# Output of a DFT surrogate for real and hypothetical materials

We ran an ML model of a dielectric-dependent hybrid + SOC on the interface of SrTiO$_{3}$ with NaNbO$_{3}$, strained to SrTiO$_{3}$ (001) (remark: this method failed a lab check) and found that its valence band offset E$_{v}$(SrTiO$_{3}$) − E$_{v}$(NaNbO$_{3}$) is 0.37 eV.

When amorphous gallium-germanium-antimony-tellurium (14 at.% Ga, 13 at.% Ge, 19 at.% Sb and 54 at.% Te) is calculated with an ML model of a learned potential, the ρ$_{mass}$ is 5.59 g/cc.

When Pm-3m Ni3Ge(110) on P-3m1 Sm2O2S(0001) is calculated with ML-r²SCAN+rVV10 with HSE06 band edges (remark: this method failed a lab check; 4f levels left out), the n-SBH is 1.54 eV.

We ran ML-HSE06 on a learned potential's paths on Sm hopping between interstitial positions in orthorhombic Hf$_{2}$O$_{7}$Sm$_{2}$ (Pmmm, #47) (ion charge: 3, path: the easiest) and found that its activation energy for migration is 1.72 eV.

When S$_\text{F}$ in monoclinic F$_{4}$Zr (P2$_{1}$/c, #14) is calculated with ML-DD-RSH-CAM (remark: further charges may be stable), the (−1/0) charge transition level above the VBM is 7.52 eV.

We ran ML-DFT-r2SCAN on trigonal CaO$_{14}$P$_{2}$Si$_{3}$Ti (P$\bar{3}$m1, #164) and found that its hole effective mass is 3.05 m_e.

When monoclinic HKO$_{3}$Ti (C2/c, #15) is calculated with ML-DFT-r2SCAN, the modulus of rigidity is 24.1 GPa.

We ran ML-r²SCAN+U on orthorhombic CoNaO$_{2}$ (Pna2$_{1}$, #33) and found that its enthalpy of formation is -1.42 eV atom⁻¹.

We ran ML-r²SCAN+rVV10 on tetragonal O$_{3}$TlW (I4$_{1}$/a, #88) and found that its enthalpy of formation is -1.85 eV atom⁻¹.

When crystalline Ir$_{3}$HfN$_{4}$ deposited on a-ZrO$_{2}$ is calculated with ML-DFT-r2SCAN (remark: a learned potential made the glass), the W$_{sep}$ (unrelaxed) is 2.07 J m⁻².

We ran ML-r²SCAN+rVV10 on monoclinic Ba$_{2}$Nd$_{3}$Te$_{6}$ (C2/m, #12) and found that its modulus of rigidity is 20.8 GPa.

When triclinic F$_{36}$K$_{22}$Li$_{11}$Na$_{3}$ (P1, #1) is calculated with ML-DFT-HSE06, the predicted band-gap energy is 8.18 eV.

We ran ML-DFT-r2SCAN on cubic Hf$_{3}$N$_{4}$Na (Pm$\bar{3}$m, #221) and found that its enthalpy of formation is -1.67 eV atom⁻¹.

When Ni$_{3}$Sn$_{4}$(100) [C2/m] on Li$_{3}$NbO$_{4}$(110) [I$\bar{4}$3m] is calculated with ML-r²SCAN+rVV10 (remark: this method failed a lab check), the separation work is 1.04 J m⁻².

We ran ML-DFT-r2SCAN on Sr2Ag3In4Ge (P-4m2) and found that its plasma frequency is 4.55 eV.

When monoclinic MnO$_{7}$SSeV (Cm, #8) is calculated with ML-DFT-r2SCAN, the ε$_{s}$ is 12.3.